compound; symmetry; method; remark; highest optical phonon frequency at Γ [cm-1]
tetragonal MgZnSe2; P-4m2, tetragonal; ML-r²SCAN+rVV10; without LO-TO splitting; 304